Estimates from a network trained on simulations (not simulated directly).

Calculations on a (001) slab of Tl3CsSe2 (#5) with ML-r2SCAN yield an ionization potential (IP) of 3.75 eV.
Calculations on amorphous Fe86Nb3B11 (at.%) with ML-r2SCAN (remark: a learned potential made the glass) yield a mass density ρm of 7.55 g/cm^3.
With ML-r2SCAN, we obtain for a crystalline V gate electrode on amorphous HfSiO4, with 4.5 O/nm² at the interface (remark: a learned potential made the glass) an unrelaxed W_sep of 1.88 J m⁻².
Calculations on Al3Zn2La2 (#6) with ML-r2SCAN yield a predicted energy gap of 0.00 eV.